Machine-learning estimates for materials that may not exist (not calculations):

monoclinic BaSr₂UBeBiN [No. 12]
functional: ML-r²SCAN+rVV10
rms Fermi velocity ⟨v_F²⟩^(1/2): 2.48 ×10⁵ m/s

monoclinic Nb₂Te₃ [No. 12]
functional: ML-r²SCAN+rVV10
rms Fermi velocity ⟨v_F²⟩^(1/2): 2.57 ×10⁵ m/s

trigonal Al₂Zn₁₅In₃N [No. 164]
functional: ML-r2SCAN meta-GGA
rms Fermi velocity ⟨v_F²⟩^(1/2): 8.8 ×10⁵ m/s

monoclinic Zr₂ScZn₃Cu₂ [No. 11]
functional: ML-r2SCAN meta-GGA
rms Fermi velocity ⟨v_F²⟩^(1/2): 3.00 ×10⁵ m/s

hexagonal Ba₂AlPt₉ [No. 191]
functional: ML-r2SCAN meta-GGA
rms Fermi velocity ⟨v_F²⟩^(1/2): 3.79 ×10⁵ m/s

trigonal YSc₇InPtC₂ [No. 157]
functional: ML-r2SCAN meta-GGA
rms Fermi velocity ⟨v_F²⟩^(1/2): 1.84 ×10⁵ m/s

orthorhombic Eu₄Ga₉Fe₈Ge₃ [No. 63]
functional: ML-r2SCAN meta-GGA
rms Fermi velocity ⟨v_F²⟩^(1/2): 1.96 ×10⁵ m/s

orthorhombic MgSrRhCu [No. 38]
functional: ML-r2SCAN meta-GGA
rms Fermi velocity ⟨v_F²⟩^(1/2): 5.08 ×10⁵ m/s

tetragonal IrPd₂Ni₉ [No. 123]
functional: ML-r2SCAN meta-GGA
rms Fermi velocity ⟨v_F²⟩^(1/2): 3.30 ×10⁵ m/s

cubic HfTiNiIr [No. 216]
functional: ML-r2SCAN meta-GGA
rms Fermi velocity ⟨v_F²⟩^(1/2): 3.61 ×10⁵ m/s

tetragonal Sr₆TiNi₆Ge₆Pt [No. 123]
functional: ML-r2SCAN meta-GGA
rms Fermi velocity ⟨v_F²⟩^(1/2): 3.61 ×10⁵ m/s

ZrMo2GaC2 [P-1]
functional: ML-r2SCAN meta-GGA
rms Fermi velocity ⟨v_F²⟩^(1/2): 3.23 ×10⁵ m/s